# Machine-learning estimates for possibly hypothetical materials

| Formula | Theory | Shortest interatomic distance across the interface [Å] |
|---|---|---|
| Pnma GeS(100) on Pm-3m SrTiO3(110) | ML-r2SCAN+rVV10 | 2.05 |
| A15 Cr₃Si(100) on orthorhombic BaZnF₄(010) | ML-r2SCAN+rVV10 | 2.01 |
| hexagonal MoC(112̄0) on rhombohedral MgPdF₆(213̄2̄) | ML-r2SCAN+rVV10 | 1.85 |
| Fd-3m Lu2Ti2O7(110) on I-42d CuAlTe2(110) | ML-r2SCAN+rVV10 | 1.75 |
| Ccce AuSn4(010) on Pmmn Cu3Sn(001) | ML-r2SCAN+rVV10 | 2.62 |
| bcc Li(100) on tetragonal Si₃Ge(110) [diamond structure (100)], fit 2 | ML-r2SCAN+rVV10 | 2.50 |
| cubic GaN(110) on rhombohedral LiRhO₂(0001) | ML-r2SCAN+rVV10 | 1.89 |
| tetragonal CoPt(001) on trigonal MgBr₂(0001) | ML-r2SCAN+rVV10 | 3.05 |
| hexagonal NiSb(101̄1) on Heusler Co₂MnSn(100) | ML-r2SCAN+rVV10 | 2.37 |
| Ibam SiS2(010) on I-42d CuGaS2(101), fit 2 | ML-r2SCAN+rVV10 | 2.51 |
| β-W(100) on hexagonal CdS(112̄0) | ML-r2SCAN+rVV10 | 2.41 |
| I-4 ZnGa2S4(100) on P-3m1 SrZn2As2(0001) | ML-r2SCAN+rVV10 | 2.38 |
| cubic MgAl₂O₄(100) on cubic KCl(100) | ML-r2SCAN+rVV10 | 2.32 |
| rhombohedral BaTiF₆(011̄2) on monoclinic ScTaO₄(010) | ML-r2SCAN+rVV10 | 2.15 |
| monoclinic MoO₂(010) on rhombohedral LaCuO₂(011̄2) | ML-r2SCAN+rVV10 | 2.09 |
| orthorhombic Ba₂ZnSb₂(010) on rhombohedral TlBiS₂(101̄4), fit 2 | ML-r2SCAN+rVV10 | 3.03 |
| rock-salt MgO(100) on hexagonal Ru(0001) | ML-r2SCAN+rVV10 | 2.36 |
| tetragonal ZrS(001) on monoclinic Ga₂O₃(100) | ML-r2SCAN+rVV10 | 2.62 |
| fcc Ag(110) on hexagonal WSe₂(0001) | ML-r2SCAN+rVV10 | 2.74 |
| hexagonal Zr(0001) on hexagonal WSe₂(0001) | ML-r2SCAN+rVV10 | 2.70 |
| rhombohedral Ga₂O₃(011̄2) on β-FeSi₂(201) | ML-r2SCAN+rVV10 | 1.69 |
| Im-3m W(110) on P6/mmm LaGa2(10-11) | ML-r2SCAN+rVV10 | 2.54 |
| cubic TaC(100) on scheelite-type SrZnF₄(001) | ML-r2SCAN+rVV10 | 2.13 |
| cubic Mg₂Ge(111) on tetragonal SnO₂(100), fit 2 | ML-r2SCAN+rVV10 | 1.92 |
| orthorhombic PtF₄(010) on cubic NbO(100) | ML-r2SCAN+rVV10 | 1.97 |
| orthorhombic BaBr₂(001) on tetragonal SnO₂(100) | ML-r2SCAN+rVV10 | 2.60 |
| cubic PtSn₂(111) on monoclinic AlNbO₄(001) | ML-r2SCAN+rVV10 | 2.38 |
| R-3m RbLuO2(10-11) on R-3m SrCeN2(10-14) | ML-r2SCAN+rVV10 | 2.36 |
| P-31m Ta2N(10-10) on C2/c CaAl4O7(100) | ML-r2SCAN+rVV10 | 2.00 |
| Pm-3m HfIr3(100) on P4/nmm WO3(001) | ML-r2SCAN+rVV10 | 2.08 |
| cubic TiN(100) on cubic HfO₂(110) | ML-r2SCAN+rVV10 | 1.99 |
| hexagonal LaZn₅(101̄0) on cubic CdSe(100) | ML-r2SCAN+rVV10 | 2.51 |